Machine-learning estimates, not calculations

film of TiB(210) [Pnma] on BiOCl(001) [P4/nmm] by ML-predicted r2SCAN+rVV10 (remark: this method failed a lab check: work of separation) => work of separation 0.71 J/m²
film of CdP2(100) [Pna21] on MgAs4(100) [P41212] by ML-predicted r2SCAN+rVV10 => work of separation 0.82 J/m²